Estimates for ideal, clean interfaces

ML-predicted r2SCAN+rVV10 run on trigonal Ta2C(10-10)/hexagonal Co(10-11) stack finished: work of separation W_sep = 5.03 J/m2
ML-predicted r2SCAN+rVV10 run on B-terminated ScB2(0001) with a Ca(001) overlayer (remark: this method has passed no lab check, and failed one on pairs that react) finished: work of separation W_sep = 3.58 J/m2
ML-predicted r2SCAN+rVV10 run on hexagonal La(0001)/tetragonal NbPd3(112) stack finished: work of separation W_sep = 3.08 J/m2
ML-predicted r2SCAN+rVV10 run on InSe(0001) [P63/mmc]/tetragonal CdAs2(100) stack finished: work of separation W_sep = 0.38 J/m2
ML-predicted r2SCAN+rVV10 run on orthorhombic Mg2SiO4(100)/tetragonal ScPO4(110) stack finished: work of separation W_sep = 0.83 J/m2
ML-predicted r2SCAN+rVV10 run on YSi(010) with an AgMg(110) overlayer (remark: this method has passed no lab check, and failed one on pairs that react) finished: work of separation W_sep = 1.54 J/m2
ML-predicted r2SCAN+rVV10 run on CsCl-type YAg(100)/orthorhombic ZnSiN2(010) stack (remark: this method failed a lab check: work of separation) finished: work of separation W_sep = 3.32 J/m2
ML-predicted r2SCAN+rVV10 run on NbO(110) with a Zn(0001) overlayer (remark: this method has passed no lab check, and failed one on pairs that react) finished: work of separation W_sep = 2.25 J/m2
ML-predicted r2SCAN+rVV10 run on Fm-3m La(100) on P6/mmm YCu5(10-10) finished: work of separation W_sep = 2.39 J/m2
ML-predicted r2SCAN+rVV10 run on P4/nmm SrHCl(001) on Pnnm FeP2(101) finished: work of separation W_sep = 0.39 J/m2
ML-predicted r2SCAN+rVV10 run on Cmcm VB(010) on Fd-3m Ge(111) (remark: this method failed a lab check: work of separation) finished: work of separation W_sep = 2.96 J/m2
ML-predicted r2SCAN+rVV10 run on Fm-3m SrO(100) on R-3m Sb2Te3(0001) finished: work of separation W_sep = 0.39 J/m2